W₂Ag₃Sn in No. 69; ML-DFT (r2SCAN); imaginary part of the interband dielectric function at 1.25 eV 28.2
SrAu₂Ga in No. 63; ML-DFT (r2SCAN); imaginary part of the interband dielectric function at 1.25 eV 25.3
Co₂CrC₂ in No. 15; ML-DFT (r2SCAN); imaginary part of the interband dielectric function at 1.25 eV 34.1
HfNb2NiC22 in Cmmm; ML-DFT (r2SCAN); imaginary part of the interband dielectric function at 1.25 eV 11.5
Ba₃Ir₂Zn₄ in No. 12; ML-DFT (r2SCAN); imaginary part of the interband dielectric function at 1.25 eV 19.9
Zr4BeMo3Rh8 in P42/m; ML-DFT (r2SCAN); imaginary part of the interband dielectric function at 1.25 eV 34.9
AlPt2Zn in P63/mmc; ML-DFT (r2SCAN); imaginary part of the interband dielectric function at 1.25 eV 20.1
La₂Ni₃As₄ in No. 115; ML-DFT (r2SCAN); imaginary part of the interband dielectric function at 1.25 eV 19.1
PdTe₄ in No. 164; ML-DFT (r2SCAN); imaginary part of the interband dielectric function at 1.25 eV 46.0
BaCuSb₂Sn in No. 107; ML-DFT (r2SCAN); imaginary part of the interband dielectric function at 1.25 eV 17.8
YScSbTe in No. 160; ML-r2SCAN+rVV10; imaginary part of the interband dielectric function at 1.25 eV 9.2
Ba₂Ti₈Ag₆RuRh₄ in No. 2; ML-DFT (r2SCAN); imaginary part of the interband dielectric function at 1.25 eV 29.1
Sc₂Ga₈Cu₅Ag₄Ir in No. 123; ML-DFT (r2SCAN); imaginary part of the interband dielectric function at 1.25 eV 30.2
W₂CoNi₄ in No. 12; ML-DFT (r2SCAN); imaginary part of the interband dielectric function at 1.25 eV 42.3
Al₃RuRh₂Ga₃ in No. 189; ML-DFT (r2SCAN); imaginary part of the interband dielectric function at 1.25 eV 22.1
PdGa₃Al in No. 12; ML-DFT (r2SCAN); imaginary part of the interband dielectric function at 1.25 eV 48.0